# Predictions of a model fitted to DFT for real and hypothetical materials

ML-HSE run on (010)-oriented AlZn2O2N surface (Cmc2_1), from the bulk band edges finished: valence band maximum below the vacuum level = 7.0 eV
ML-HSE run on (112)-oriented CrScLa2S6 surface (P2_1/c), from the bulk band edges finished: valence band maximum below the vacuum level = 6.4 eV
ML-r²SCAN run on (110)-oriented V2InKO7 surface (P2_1/c), from the bulk band edges finished: valence band maximum below the vacuum level = 7.7 eV
ML-r2SCAN+rVV10 run on Bi2InTe4Cl (C2/m), (10-1) surface, from the bulk band edges finished: valence band maximum below the vacuum level = 5.6 eV
ML-HSE run on CsDyZnTe3 (Cmcm), (111) surface, from the bulk band edges (remark: 4f levels left out) finished: valence band maximum below the vacuum level = 4.7 eV
ML-r²SCAN run on (10-10)-oriented Ca2Li2Sr2Si4O13 surface (P3), from the bulk band edges finished: valence band maximum below the vacuum level = 6.0 eV
ML-r2SCAN+rVV10 run on (001)-oriented BiGeSe4 surface (P-1), from the bulk band edges finished: valence band maximum below the vacuum level = 5.7 eV
ML-HSE run on In3Al5O12 (Ia-3d), (110) surface, from the bulk band edges finished: valence band maximum below the vacuum level = 8.4 eV
ML-HSE run on Cr7(PO4)6 (P-1), (010) surface, from the bulk band edges finished: valence band maximum below the vacuum level = 5.4 eV
ML-HSE run on (011)-oriented GaTa2GdO8 surface (C2/m), from the bulk band edges finished: valence band maximum below the vacuum level = 8.6 eV
ML-r²SCAN run on (001)-oriented Pr4Li2O2Br9 surface (P2_1/m), from the bulk band edges (remark: 4f levels left out) finished: valence band maximum below the vacuum level = 3.5 eV
ML-r²SCAN run on (103)-oriented Rh3LaO6 surface (Pnma), from the bulk band edges finished: valence band maximum below the vacuum level = 4.7 eV